Machine-learning estimates, not calculations

According to surrogate r2SCAN+rVV10, the TaN(10-10) (P-6m2)/cubic LaCd(110) interface has an ideal work of separation of 2.24 J/m2.

At the surrogate r2SCAN+rVV10 level, the TaN-ended ε-Fe2N-type Ta2N(11−21)–Nb(110) interface (remark: this method has passed no lab check, and failed one on pairs that react) shows an ideal work of separation of 4.24 J/m2.

According to surrogate r2SCAN+rVV10, the fcc Cu(111)/cubic CaS(100) interface (remark: this method failed a lab check: work of separation) has an ideal work of separation of 0.89 J/m2.

According to surrogate r2SCAN+rVV10, the fcc Pt(110)/pyrite-type CuS2(110) interface has an ideal work of separation of 2.55 J/m2.

According to surrogate r2SCAN+rVV10, F-43m ZnS(110) on Immm CsO(011) has an ideal work of separation of 0.26 J/m2.

At the surrogate r2SCAN+rVV10 level, the rock-salt LiF(100)/hexagonal LaSeF(10-10) interface shows an ideal work of separation of 0.32 J/m2.

At the surrogate r2SCAN+rVV10 level, Pm-3n Nb3Au(100) on Pm-3m ErMg(100) shows an ideal work of separation of 3.28 J/m2.

According to surrogate r2SCAN+rVV10, the Heusler Co2FeGa(100)/hexagonal TaSi2(10-10) interface has an ideal work of separation of 4.52 J/m2.

At the surrogate r2SCAN+rVV10 level, the orthorhombic Ta5B6(010)/cubic ZnSe2(100) interface (remark: this method failed a lab check: work of separation) shows an ideal work of separation of 2.15 J/m2.

At the surrogate r2SCAN+rVV10 level, the pseudobrookite-type Ta3N5(110)–In(101) interface (remark: this method failed its lab check) shows an ideal work of separation of 0.9 J/m2.

According to surrogate r2SCAN+rVV10, the TiAl-ended antiperovskite-type Ti3AlC(111)–Ir(111) interface (remark: this method has passed no lab check, and failed one on pairs that react) has an ideal work of separation of 5.86 J/m2.

At the surrogate r2SCAN+rVV10 level, the tetragonal Nb3Si2(110)/trigonal ZrTe2(0001) interface shows an ideal work of separation of 1.49 J/m2.

According to surrogate r2SCAN+rVV10, Ca(111) on ZnAl2O4(001) (spinel structure) (remark: this method failed a lab check: a work of adhesion's change between two substrates) has an ideal work of separation of 1.62 J/m2.

At the surrogate r2SCAN+rVV10 level, P63/mmc Be(0001) on P63/mmc Os(10-11) shows an ideal work of separation of 5.29 J/m2.

According to surrogate r2SCAN+rVV10, the tetragonal HfH2(101)/monoclinic NdSe2(100) interface (remark: this method failed a lab check: work of separation) has an ideal work of separation of 1.23 J/m2.

At the surrogate r2SCAN+rVV10 level, the hexagonal Cd(10-10)/orthorhombic TiGe2(111) interface shows an ideal work of separation of 1.13 J/m2.

According to surrogate r2SCAN+rVV10, the fcc Ac(111)/PbFCl-type LaSF(001) interface (remark: this method failed a lab check: work of separation) has an ideal work of separation of 1.17 J/m2.

At the surrogate r2SCAN+rVV10 level, the L12 ThRh3(100)/hexagonal SrAg5(0001) interface shows an ideal work of separation of 3.1 J/m2.

According to surrogate r2SCAN+rVV10, the cubic CsHgF3(100)/orthorhombic Ag2GeO3(001) interface has an ideal work of separation of 1.19 J/m2.

At the surrogate r2SCAN+rVV10 level, the orthorhombic Nb2C(201)/antiperovskite Ti3InN(100) interface shows an ideal work of separation of 4.61 J/m2.

According to surrogate r2SCAN+rVV10, the orthorhombic Pd3Te2(110)/wurtz-stannite Cu2CdSiSe4(010) interface (remark: this method failed a lab check: work of separation) has an ideal work of separation of 0.73 J/m2.

According to surrogate r2SCAN+rVV10, the D0a TaNi3(100)/tetragonal Mo5Si3(110) interface has an ideal work of separation of 4.46 J/m2.

At the surrogate r2SCAN+rVV10 level, the cubic Cu3Au(110)/γ-Sr2GeSe4(010) interface (remark: this method failed a lab check: work of separation) shows an ideal work of separation of 1.03 J/m2.

At the surrogate r2SCAN+rVV10 level, the cubic ScSe(100)/cubic PbTiO3(110) interface (remark: this method failed a lab check: work of separation) shows an ideal work of separation of 1.77 J/m2.

At the surrogate r2SCAN+rVV10 level, the fcc Pd(111)/D022 NbGa3(101) interface shows an ideal work of separation of 4 J/m2.

At the surrogate r2SCAN+rVV10 level, Pnma TiB(001) on P-3m1 Sb2Te(0001) shows an ideal work of separation of 1.97 J/m2.

According to surrogate r2SCAN+rVV10, the hexagonal AuSn(10-10)/orthorhombic InGaN2(110) [wurtzite (10-10)] interface (remark: this method failed a lab check: work of separation) has an ideal work of separation of 1.57 J/m2.

At the surrogate r2SCAN+rVV10 level, the Zr-ended 211 MAX-type Zr2SnC(0001)–La(111) interface (remark: this method has passed no lab check, and failed one on pairs that react) shows an ideal work of separation of 2.47 J/m2.

At the surrogate r2SCAN+rVV10 level, the TiSi2(111) (Fddd)/monoclinic Ga4GeO8(20-1) interface (remark: this method failed a lab check: work of separation) shows an ideal work of separation of 0.66 J/m2.

According to surrogate r2SCAN+rVV10, the orthorhombic OsP2(001)/cubic CuCl(110) interface has an ideal work of separation of 1.39 J/m2.

According to surrogate r2SCAN+rVV10, the CsCl-type PrCd(100)/fcc Ag(100) interface has an ideal work of separation of 2.01 J/m2.

At the surrogate r2SCAN+rVV10 level, the hexagonal BaAg5(0001)/tetragonal SrNb4O6(001) interface shows an ideal work of separation of 1.34 J/m2.